Machine-learning estimates, not calculations

According to estimated hybrid DFT (HSE06), Hf<sub>Ga</sub>–Mg<sub>Ga</sub> in hexagonal GaN has a pairing energy (positive if bound) for neutral pair from neutral constituents of 3.61 eV.

According to surrogate DFT (r2SCAN), Co migration by the interstitial mechanism in ZrO2 in P21/c (monoclinic, charge +2) has a migration barrier of 3.14 eV.

At the estimated hybrid DFT (HSE06) level, Nb<sub>Hf</sub>–F<sub>i</sub> in monoclinic HfO<sub>2</sub> shows a pairing energy (positive if bound) for neutral pair from neutral constituents of 2.83 eV.

At the ML-hybrid DFT (HSE06) level, Al<sub>Ga</sub>–Zr<sub>Ga</sub> in cubic GaAs shows a pairing energy (positive if bound) for E<sub>F</sub> = E<sub>v</sub> + E<sub>g</sub>/2 of -0.01 eV.

According to estimated hybrid DFT (HSE06), Fe<sub>i</sub>–H<sub>i</sub> in β-Si<sub>3</sub>N<sub>4</sub> in P6<sub>3</sub>/m (remark: shallow levels aren't counted) has a (+/0) level's depth below the conduction band minimum of 3.23 eV.

At the surrogate hybrid DFT (HSE06) level, Hf<sub>Al</sub>–Re<sub>Al</sub> in α-Al<sub>2</sub>O<sub>3</sub> in R-3c (remark: shallow levels aren't counted) shows a (0/-) level's depth below the conduction band minimum of 1.64 eV.

According to ML-estimated hybrid DFT (HSE06), As on Ge's site next to interstitial Fe in rutile GeO2 in P42/mnm has a pairing energy (positive if bound) for As<sub>Ge</sub> (q = +1) + Fe<sub>i</sub> (q = +2) ⇌ (As<sub>Ge</sub>-Fe<sub>i</sub>) (q = +3) of -0.6 eV.

According to ML-predicted hybrid DFT (HSE06), I<sub>Si</sub>–Be<sub>i</sub> in 4H-SiC (remark: shallow levels aren't counted) has a (3+/2+) level relative to the valence band maximum of 1.08 eV.

According to ML-hybrid DFT (HSE06), Zn<sub>Al</sub>–Ni<sub>i</sub> in wurtzite AlN (remark: shallow levels aren't counted) has a (0/-) level relative to the valence band maximum of 3.27 eV.

At the estimated hybrid DFT (HSE06) level, S<sub>O</sub>–Va<sub>La</sub> in rhombohedral LaAlO<sub>3</sub> shows a pairing energy (positive if bound) for neutral pair from neutral constituents of 4.97 eV.

At the estimated hybrid DFT (HSE06) level, Cu<sub>i</sub>–Fe<sub>i</sub> in B3 AlAs shows a pairing energy (positive if bound) for Cu<sub>i</sub> (q = -1) + Fe<sub>i</sub> (q = 0) ⇌ (Cu<sub>i</sub>-Fe<sub>i</sub>) (q = -1) of 0.49 eV.

According to surrogate DFT (r2SCAN), migration of the Al<sub>N</sub>–Va<sub>N</sub> pair in rock salt ZrN has a migration barrier of 3.94 eV.